ML-DFT (r2SCAN) predicts that YCr2Cu2 (space group I4/mmm) has a bare plasma frequency ω<sub>pl</sub> of 3.23 eV.
ML-DFT (r2SCAN) gives Rh<sub>2</sub>MgHfSr<sub>5</sub> (space group #59) a bare plasma frequency ω<sub>pl</sub> of 2.02 eV.
ML-DFT (r2SCAN) predicts that Lu5Sn3 (space group P63/mcm) has a bare plasma frequency ω<sub>pl</sub> of 1.97 eV.
ML-DFT (r2SCAN) predicts that In<sub>2</sub>Sc<sub>5</sub>Si (space group #140) has a bare plasma frequency ω<sub>pl</sub> of 1.85 eV.
ML-r2SCAN, from the Fermi surface predicts that GaAg<sub>14</sub>Mg (space group #38) has an average plasma frequency of 6.69 eV.
ML-DFT (r2SCAN) predicts that Y2Cu3Al5 (space group Ibam) has a bare plasma frequency ω<sub>pl</sub> of 4.45 eV.
ML-DFT (r2SCAN) gives Mg6VCo (space group Cmmm) a bare plasma frequency ω<sub>pl</sub> of 2.98 eV.
ML-r2SCAN+rVV10, from the Fermi surface predicts that Sn<sub>3</sub>ZnHf<sub>2</sub>N<sub>2</sub> (space group #160) has an average plasma frequency of 5.87 eV.
ML-DFT (r2SCAN) gives Rh<sub>5</sub>Pd<sub>3</sub>SnZnV<sub>4</sub> (space group #1) a bare plasma frequency ω<sub>pl</sub> of 2.04 eV.
ML-DFT (r2SCAN) gives Al<sub>3</sub>Pd<sub>3</sub>Mg (space group #166) a bare plasma frequency ω<sub>pl</sub> of 6.12 eV.
ML-DFT (r2SCAN) gives Al<sub>5</sub>Fe<sub>2</sub>Hf (space group #139) a bare plasma frequency ω<sub>pl</sub> of 3.37 eV.
ML-DFT (r2SCAN) gives PdCuCoNb (space group #216) a bare plasma frequency ω<sub>pl</sub> of 3.26 eV.